# Predictions of a model fitted to DFT

With ML-r2SCAN with HSE06 band edges, we obtain for S on O's site in MgSe2O5 (space group Pbcn) (remark: further charges may be stable) a (+1/0) charge transition level above the VBM of 1.12 eV.
Calculations on antisite Co on the Ba sublattice in BaCo2O4 (space group P21/c) with ML-r2SCAN with HSE06 band edges (remark: further charges may be stable) yield a (0/-1) charge transition level above the VBM of 2.42 eV.